Surrogate-model predictions

Calculations on P4₂/mnm TaO₂ (100)/I4̄2d AgGaTe₂ (101) with ML-r²SCAN+rVV10 (remark: this method failed a lab check: work of separation) yield a work of separation of 0.43 J/m².